Surrogate-model predictions

compound; theory; remark; work of separation [J/m²]
TmTl(110) (Pm-3m) deposited on Lu2Sn2O7(110) (Fd-3m); estimated r2SCAN+rVV10; this method failed a lab check: work of separation; 2.77
Nb3B4(001) (Immm) deposited on Sr3SnO(100) (Pm-3m); estimated r2SCAN+rVV10; -; 1.98
Imm2 Cu2SnTe3(101) on Pm-3m FeNi3(111); estimated r2SCAN+rVV10; -; 1.99
Fm-3m Co2MnSi(111) on Cmcm TiSi2(021); estimated r2SCAN+rVV10; -; 4.43
Sc2C(01-11) (P-3m1) deposited on TiGa3(112) (I4/mmm); estimated r2SCAN+rVV10; -; 2.25
Nb(110)/aluminium diboride-type ScB2(10−11) interface; estimated r2SCAN+rVV10; this method has passed no lab check, and failed one on pairs that react; 3.46
Pnma SrNbO3(010) on Fdd2 Y3Ge5(001); estimated r2SCAN+rVV10; -; 2.06
AgLaOS(102) (P4/nmm) deposited on CdSnAs2(100) (I-42d); estimated r2SCAN+rVV10; -; 0.59
Ti5Si4(001) (P41212) deposited on Ta(100) (Im-3m); estimated r2SCAN+rVV10; -; 4.33
ScB2(10-11) (P6/mmm) deposited on Si3Ge(112) (P-4m2) [diamond structure (110)]; estimated r2SCAN+rVV10; this method failed a lab check: work of separation; 2.5
Pnma Ru4Si3(001) on Pnna GeAsSe(001); estimated r2SCAN+rVV10; this method failed a lab check: work of separation; 1.04
Mg(0001) (P63/mmc) deposited on MoP(0001) (P-6m2); estimated r2SCAN+rVV10; -; 3.36